ML-r2SCAN+rVV10 gives the Zn (101̄0)/monolayer GaS contact a work of adhesion W_adh for rigid separation of 0.3 J m-2.
ML-r2SCAN+rVV10 gives monolayer ZrNCl on Cu(111) a work of adhesion W_adh for rigid separation of 0.4 J m-2.
ML-r2SCAN+rVV10 predicts that the Ag (111)/monolayer SnSe₂ contact has a work of adhesion W_adh for rigid separation of 1.0 J m-2.
ML-r2SCAN+rVV10 predicts that monolayer PdS2 on Sn(101) has a work of adhesion W_adh for rigid separation of 0.4 J m-2.
ML-r2SCAN+rVV10 gives the IrO₂ (110)/monolayer WSi₂N₄ contact a work of adhesion W_adh for rigid separation of 0.5 J m-2.
ML-r2SCAN+rVV10 gives the Mg (101̄0)/monolayer PtTe₂ contact a work of adhesion W_adh for rigid separation of 0.8 J m-2.
ML-r2SCAN+rVV10 gives the NbS₂/monolayer MoSSe (Se side down) contact a work of adhesion W_adh for rigid separation of 0.4 J m-2.
ML-r2SCAN+rVV10 gives the Zr (101̄0)/monolayer InSe contact a work of adhesion W_adh for rigid separation of 5.3 J m-2.
ML-r2SCAN+rVV10 predicts that the IrTe₂/monolayer WSe₂ contact has a work of adhesion W_adh for rigid separation of 0.3 J m-2.
ML-r2SCAN+rVV10 predicts that the Al (110)/monolayer Bi₂Se₃ contact has a work of adhesion W_adh for rigid separation of 1.1 J m-2.
ML-r2SCAN+rVV10 gives monolayer WSi2N4 on CoSi2(111) a work of adhesion W_adh for rigid separation of 0.3 J m-2.
ML-r2SCAN+rVV10 gives monolayer Bi2Se3 on NbN(100) a work of adhesion W_adh for rigid separation of 1.6 J m-2.
ML-r2SCAN+rVV10 predicts that monolayer α-In2Se3 (octahedral In down) on RhTe2 has a work of adhesion W_adh for rigid separation of 0.3 J m-2.
ML-r2SCAN+rVV10 gives the NiAl (110)/monolayer BiOCl contact a work of adhesion W_adh for rigid separation of 0.3 J m-2.
ML-r2SCAN+rVV10 gives monolayer WSSe (S side down) on AuAl2(111) a work of adhesion W_adh for rigid separation of 0.6 J m-2.
ML-r2SCAN+rVV10 predicts that the Ru (0001)/monolayer phosphorene contact has a work of adhesion W_adh for rigid separation of 3.8 J m-2.
ML-r2SCAN+rVV10 gives monolayer PtTe2 on NbC(100) a work of adhesion W_adh for rigid separation of 0.9 J m-2.
ML-r2SCAN+rVV10 predicts that the TaS₂/monolayer phosphorene contact has a work of adhesion W_adh for rigid separation of 0.3 J m-2.
ML-r2SCAN+rVV10 gives the Mg (101̄0)/monolayer α-In₂Se₃ (tetrahedral In down) contact a work of adhesion W_adh for rigid separation of 1.1 J m-2.
ML-r2SCAN+rVV10 gives the Sb (011̄2)/monolayer PtTe₂ contact a work of adhesion W_adh for rigid separation of 0.4 J m-2.
ML-r2SCAN+rVV10 predicts that monolayer SnS2 on TaC(100) has a work of adhesion W_adh for rigid separation of 1.3 J m-2.
ML-r2SCAN+rVV10 gives the Sb (011̄2)/monolayer PtSe₂ contact a work of adhesion W_adh for rigid separation of 0.4 J m-2.
ML-r2SCAN+rVV10 predicts that the Sb (0001)/monolayer SnO contact has a work of adhesion W_adh for rigid separation of 0.2 J m-2.
ML-r2SCAN+rVV10 gives the Ir (100)/monolayer arsenene contact a work of adhesion W_adh for rigid separation of 2.5 J m-2.
ML-r2SCAN+rVV10 gives monolayer PbI2 on NiTe2 a work of adhesion W_adh for rigid separation of 0.2 J m-2.
ML-r2SCAN+rVV10 gives the In (101)/monolayer HfSe₂ contact a work of adhesion W_adh for rigid separation of 0.5 J m-2.
ML-r2SCAN+rVV10 gives the NiSi₂ (111)/monolayer h-BN contact a work of adhesion W_adh for rigid separation of 0.3 J m-2.
ML-r2SCAN+rVV10 gives monolayer PdS2 on ZrSiS a work of adhesion W_adh for rigid separation of 0.3 J m-2.
ML-r2SCAN+rVV10 gives the NiSi₂ (111)/monolayer ZrS₂ contact a work of adhesion W_adh for rigid separation of 0.7 J m-2.
ML-r2SCAN+rVV10 predicts that monolayer ZrNCl on TiS2 has a work of adhesion W_adh for rigid separation of 0.2 J m-2.
ML-r2SCAN+rVV10 gives the Rh (111)/monolayer HfS₂ contact a work of adhesion W_adh for rigid separation of 1.6 J m-2.
ML-r2SCAN+rVV10 predicts that monolayer GeSe on ZrTe2 has a work of adhesion W_adh for rigid separation of 0.3 J m-2.